{"formula": "tetragonal LiMg2ScS4", "sg": "I-42m", "xc": "ML-r2SCAN", "hole mass [m_e]": 2.14}
{"formula": "monoclinic U4Hf5P10", "sg": "C2/m", "xc": "ML-r2SCAN", "heat of formation [eV per atom]": -1.31}
{"formula": "CrP2O6", "sg": "Pmm2", "xc": "ML-r2SCAN", "estimated energy gap [eV]": 1.45}
{"formula": "triclinic Au2Si3Bi", "sg": "P-1", "xc": "ML-r2SCAN", "heat of formation [eV per atom]": 0.04}
{"formula": "SrCu9Al4", "sg": "I4/mcm", "case": "(105) surface", "xc": "ML-RPBE", "energy of adsorption of HCOO (GGA-RPBE) [eV]": -2.48}
{"formula": "monoclinic SnGe2O6", "sg": "C2/c", "case": "(31-1) surface", "xc": "ML-r2SCAN", "γ_surf [J/m^2]": 0.97}
{"formula": "LaTeSb2", "sg": "P4/nmm", "case": "Te and Sb on each other's sites, charge: 0", "xc": "ML-r2SCAN+rVV10", "formation energy of a close antisite pair [eV]": 0.78}
{"formula": "Rh (111)/MoB2 (01−12)", "xc": "ML-r2SCAN+rVV10", "remark": "this method failed a lab check", "work of separation [J/m^2]": 4.33}
{"formula": "triclinic SrSb2F12", "sg": "P-1", "case": "O substitutional on Sb, in the growth that favours it most", "xc": "ML-r2SCAN+rVV10 with HSE06 band edges", "remark": "further charges may be stable", "energy of defect formation with the Fermi level at the gap centre [eV]": 5.41}
{"formula": "Au12As", "sg": "R-3", "xc": "ML-PBEsol", "modulus of rigidity (G) [GPa]": 17.4}
{"formula": "N in Pt at 600 K", "xc": "ML-r2SCAN", "grain-boundary segregation free energy ΔG_seg [eV]": -0.37}
{"formula": "BeO", "sg": "P63mc", "case": "interstitial Li", "xc": "ML-HSE06", "remark": "further charges may be stable", "trap level E_t − E_v (+/0) [eV]": 8.52}
{"formula": "50.4Bi2O3–49.6TeO2 glass (mol%)", "xc": "ML-r2SCAN", "remark": "a learned potential made the glass", "dielectric constant κ (static)": 26.7}
{"formula": "NdScO3 (100) covered by LaScO3 (100)", "xc": "ML-r2SCAN+rVV10 with HSE06 band edges", "remark": "4f levels left out", "valence band lineup (LaScO3 measured from NdScO3) [eV]": 0.01}
{"formula": "α-FeSi2/AlGaSb2 (110) interface", "xc": "ML-r2SCAN", "specific interface energy γ_i [J/m^2]": 1.59}
{"formula": "rhombohedral RbTaBr3Cl3", "sg": "R3m", "xc": "ML-r2SCAN+rVV10", "hole mass [m_e]": 1.78}
{"formula": "Pd (001)/MgF2 (110)", "xc": "ML-r2SCAN+rVV10 with HSE06 band edges", "n-SBH [eV]": 3.41}
{"formula": "Mn3Al4GaRh2", "sg": "F-43m", "xc": "ML-PBEsol", "resistivity ρ at 300 K [micro-ohm cm]": 47}
{"formula": "La3Y3Re2O16", "sg": "P21/m", "xc": "ML-r2SCAN, quasi-harmonic to first order", "r²SCAN orientation-averaged coefficient of linear thermal expansion at room temperature [10⁻⁶/K]": 8.4}
{"formula": "cubic Zr7Ti5In7N11", "sg": "P213", "case": "(110) surface", "xc": "ML-r2SCAN", "H adsorption energy (r2SCAN) [eV]": -0.80}
{"formula": "In2CuGa3", "sg": "Cm", "xc": "ML-r2SCAN", "estimated energy gap [eV]": 0.00}
{"formula": "orthorhombic Mg2SiSe4", "sg": "Pnma", "case": "neutral vacancy on the Se sublattice, Se-rich", "xc": "ML-r2SCAN", "defect formation energy [eV]": 2.64}
{"formula": "hexagonal La6Cu3PdAu6", "sg": "P-62m", "case": "(10-10) surface", "xc": "ML-r2SCAN", "γ_surf [J/m^2]": 0.99}
{"formula": "Ti4V3Ag2Se2S6", "sg": "P-31m", "xc": "ML-r2SCAN", "estimated energy gap [eV]": 0.00}
{"formula": "orthorhombic Ba2SrO3", "sg": "Immm", "case": "Zn substitutional on Ba, in the growth that favours it most", "xc": "ML-r2SCAN with HSE06 band edges", "remark": "further charges may be stable", "energy of defect formation with the Fermi level at the gap centre [eV]": 1.55}
{"formula": "Al2O3 covered by Ti3Sn, with 7 interfacial O atoms per nm²", "xc": "ML-r2SCAN", "remark": "a learned potential made the glass", "work of separation W_sep without relaxation [J/m^2]": 2.22}
{"formula": "orthorhombic NiAl2GeO6", "sg": "Pna21", "case": "vacancy on the O sublattice", "xc": "ML-r2SCAN with HSE06 band edges", "remark": "further charges may be stable", "trap level E_t − E_v (+/0) [eV]": 2.70}
{"formula": "amorphous Ge28S35Se37", "xc": "ML-r2SCAN+rVV10", "remark": "a learned potential made the glass", "formation energy relative to the pure elements [eV per atom]": -0.20}
{"formula": "triclinic Zn2Tc2Ni2PbO10", "sg": "P1", "case": "(11-1) surface", "xc": "ML-r2SCAN", "ionisation energy [eV]": 4.91}
{"formula": "orthorhombic BaInAs", "sg": "Pmma", "xc": "ML-HSE06", "estimated energy gap [eV]": 0.00}
{"formula": "orthorhombic Sr2Si2AgSn2Pd3", "sg": "Cmcm", "xc": "ML-r2SCAN", "plasma frequency ω_p [eV]": 4.44}
{"formula": "cubic Ba2HgIrO6", "sg": "Fm-3m", "case": "(100) surface, from the bulk band edges", "xc": "ML-r2SCAN", "ionisation energy [eV]": 4.10}